Ba₆Ag₃Sn₂N₅ [No. 11] by ML-r²SCAN → electron-phonon resistivity at 300 K 80 μΩ cm
Ca₂Ru₅SnSi₂ [No. 44] by ML-r²SCAN → plasma frequency 3.19 eV
Dy₃ThN₄ [No. 65], neutral N vacancy (VN), under nitrogen-rich conditions by ML-r²SCAN → formation enthalpy 4.34 eV
amorphous 71.8HfO₂·19.2Nb₂O₅·9Al₂O₃ by ML-r2SCAN+rVV10 (remark: a learned potential made the glass) → Young's modulus E 125 GPa
GaSb/In₀.₅Ga₀.₅As₀.₅Sb₀.₅ heterojunction on a (110) GaSb substrate by ML-HSE06 with spin–orbit coupling (remark: this method failed a lab check) → valence band discontinuity ΔEv (positive if higher in GaSb) 0.26 eV
(1 0 2)-oriented Sr₄CaSi₁₀Pd₆Pt₁₈ surface [No. 4] by ML-RPBE → RPBE adsorption energy of H -0.41 eV
Si (001)/TiP interface, with Mg segregated at the interface by ML-r2SCAN with HSE06 band edges (remark: this method failed a lab check) → Schottky barrier to the conduction band 0.36 eV
UO₂(OH)₂ (uranyl hydroxide) [No. 61] by ML-r2SCAN+rVV10 → E_f -2.30 eV atom⁻¹
Ba6Ga2Bi4As7 [R-3m] by ML-r2SCAN+rVV10 → plasma frequency 2.08 eV
CdFe2As2 [I4/mmm] by ML-r²SCAN (remark: without LO-TO splitting) → highest-frequency Γ mode without LO–TO splitting 263 cm-1
Cmcm LaRh(010) on F-43m GaAs(100) by ML-r2SCAN+rVV10 with HSE06 band edges (remark: this method failed a lab check) → Schottky barrier to the conduction band 0.77 eV
CaFe₉Au₅₀ [No. 6] by ML-r²SCAN → estimated band gap Eg 0.00 eV